Estimated by a model fitted to DFT

ML-r²SCAN+rVV10 gives a hexagonal Ru(10-11)/rhombohedral CaSnO$_{3}$(0001) stack (remark: this method failed a lab check: work of separation) a work per unit area to separate the interface into two free surfaces of 1.04 J m-2.

ML-r²SCAN+rVV10 predicts that a cubic Cu(100)/orthorhombic BaNb$_{2}$O$_{6}$(021) stack (remark: this method failed a lab check: work of separation) has a work per unit area to separate the interface into two free surfaces of 0.69 J m-2.

ML-r²SCAN+rVV10 gives P63/mmc NiAs(10-11) on R3m InSe(0001) (remark: this method failed a lab check: work of separation) a work per unit area to separate the interface into two free surfaces of 0.66 J m-2.

ML-r²SCAN+rVV10 predicts that Cmmm Ta5B6(010) on Fm-3m MgS(100) (remark: this method failed a lab check: work of separation) has a work per unit area to separate the interface into two free surfaces of 0.66 J m-2.

ML-r²SCAN+rVV10 gives F-43m CuCl(110) on P-1 CaGe2O5(10-1) a work per unit area to separate the interface into two free surfaces of 0.77 J m-2.

ML-r²SCAN+rVV10 gives an Ir(001) coating on PbWO$_{4}$(101) (remark: this method failed a lab check: a work of adhesion's change between two substrates) a reversible work per unit area to separate the interface into two free surfaces of 0.94 J m-2.

ML-r²SCAN+rVV10 gives Pbcn FeAl3Si2(001) on Pm-3m NbO(100) a work per unit area to separate the interface into two free surfaces of 3.75 J m-2.

ML-r²SCAN+rVV10 predicts that a cubic Nb$_{3}$Te(100)/cubic GaP(100) stack (remark: this method failed a lab check: work of separation) has a work per unit area to separate the interface into two free surfaces of 3.04 J m-2.

ML-r²SCAN+rVV10 gives P63/mmc Ta2AlC(0001) on Pnma LaGaO3(100) (remark: this method failed a lab check: work of separation) a work per unit area to separate the interface into two free surfaces of 2.97 J m-2.

ML-r²SCAN+rVV10 gives a rhombohedral Ba$_{3}$As$_{2}$O$_{8}$(0001)/rhombohedral Ba$_{3}$P$_{2}$O$_{8}$(0001) stack a work per unit area to separate the interface into two free surfaces of 1.26 J m-2.

ML-r²SCAN+rVV10 gives a cubic TiW(100) [bcc (100)]/cubic CaS(100) stack (remark: this method failed a lab check: work of separation) a work per unit area to separate the interface into two free surfaces of 1.07 J m-2.

ML-r²SCAN+rVV10 gives Fm-3m LaN(100) on F-43m ScNiBi(110) a work per unit area to separate the interface into two free surfaces of 1.21 J m-2.

ML-r²SCAN+rVV10 predicts that a cubic TmMg(110)/cubic Ba$_{3}$SnO(110) stack has a work per unit area to separate the interface into two free surfaces of 0.96 J m-2.

ML-r²SCAN+rVV10 predicts that a tetragonal AgGaSe$_{2}$(101)/orthorhombic RuSb$_{2}$(010) stack has a work per unit area to separate the interface into two free surfaces of 0.72 J m-2.

ML-r²SCAN+rVV10 predicts that a trigonal SiTe$_{2}$(10-10)/triclinic HfZrO$_{4}$(101) [baddeleyite (-101)] stack (remark: this method failed a lab check: work of separation) has a work per unit area to separate the interface into two free surfaces of 0.45 J m-2.

ML-r²SCAN+rVV10 predicts that a tetragonal CuInS$_{2}$(101)/monoclinic LaVO$_{4}$(011) stack has a work per unit area to separate the interface into two free surfaces of 0.64 J m-2.

ML-r²SCAN+rVV10 predicts that Pm-3m MgAu(100) on Pna21 MgSiN2(010) (remark: this method failed a lab check: work of separation) has a work per unit area to separate the interface into two free surfaces of 1.59 J m-2.

ML-r²SCAN+rVV10 predicts that Pm-3m SrTl(110) on Fm-3m DyH2(110) has a work per unit area to separate the interface into two free surfaces of 1.13 J m-2.

ML-r²SCAN+rVV10 predicts that a cubic Nb$_{3}$Au(100)/tetragonal TaAs(103) stack has a work per unit area to separate the interface into two free surfaces of 2.95 J m-2.

ML-r²SCAN+rVV10 gives P4/mmm TiAl(001) on Pnnm CrB4(001) a work per unit area to separate the interface into two free surfaces of 5.37 J m-2.

ML-r²SCAN+rVV10 gives a hexagonal Hf$_{2}$S(0001)/hexagonal Ti$_{3}$Al(0001) stack a work per unit area to separate the interface into two free surfaces of 3.96 J m-2.

ML-r²SCAN+rVV10 gives a trigonal Ta$_{2}$C(01-11)/tetragonal Cu$_{2}$CdGeTe$_{4}$(110) stack (remark: this method failed a lab check: work of separation) a work per unit area to separate the interface into two free surfaces of 2.01 J m-2.

ML-r²SCAN+rVV10 predicts that Pm-3m HfRu(110) on Pnma CaZrO3(100) (remark: this method failed a lab check: work of separation) has a work per unit area to separate the interface into two free surfaces of 2.38 J m-2.

ML-r²SCAN+rVV10 predicts that F-43m ZnTe(111)B on P-3m1 CaMg2As2(0001) has a work per unit area to separate the interface into two free surfaces of 0.62 J m-2.

ML-r²SCAN+rVV10 gives an orthorhombic PtO$_{2}$(010)/rhombohedral GaBO$_{3}$(10-11) stack a work per unit area to separate the interface into two free surfaces of 1.08 J m-2.

ML-r²SCAN+rVV10 predicts that a Rh(001) coating on VSi-terminated V$_{3}$Si(001) (remark: this method has passed no lab check, and failed one on pairs that react) has a reversible work per unit area to separate the interface into two free surfaces of 5.82 J m-2.

ML-r²SCAN+rVV10 predicts that a cubic HoHg(111)/cubic MgAg(110) stack has a work per unit area to separate the interface into two free surfaces of 1.89 J m-2.

ML-r²SCAN+rVV10 gives a tetragonal TiAl$_{3}$(101)/orthorhombic GaO$_{2}$H(100) stack (remark: this method failed a lab check: work of separation) a work per unit area to separate the interface into two free surfaces of 1.67 J m-2.

ML-r²SCAN+rVV10 predicts that a trigonal NiTe$_{2}$(0001)/cubic Pb(111) stack has a work per unit area to separate the interface into two free surfaces of 0.79 J m-2.

ML-r²SCAN+rVV10 gives P63/mmc PtSb(10-10) on R-3m MoB2(10-14) a work per unit area to separate the interface into two free surfaces of 1.66 J m-2.

ML-r²SCAN+rVV10 gives a cubic Li(110)/cubic NaF(100) stack (remark: this method failed a lab check: work of separation) a work per unit area to separate the interface into two free surfaces of 0.51 J m-2.

ML-r²SCAN+rVV10 gives a cubic Al(110)/trigonal Ag$_{2}$F(01-11) stack a work per unit area to separate the interface into two free surfaces of 2.19 J m-2.